According to ML-r²SCAN+U and HSE06, rhombohedral Sr6BiGa(BO3)6 [R-3] has an optical dielectric constant of 3.2.

According to ML-HSE06, on the structure from r²SCAN, orthorhombic Ag3Ge24PSe21S7 [Pmn2_1] has an ε_∞ (HSE06) of 11.